Estimates, from a fitted model

Columns: ML-estimated melting point [K]; ML-estimated Debye θ [kelvin]; ML-estimated heat of formation [eV per atom]
La2Se4O11 1034 269 -1.89
K2GeO3 1267 333 -2.08
MgCeSbO 1857 282 -2.09
V3GaO9 1084 398 -2.28
LuGaNi 1445 271 -0.64
Sn8Zr3 1418 288 -0.48
Cl3N 192 160 0.09
CoCl3 515 228 -0.87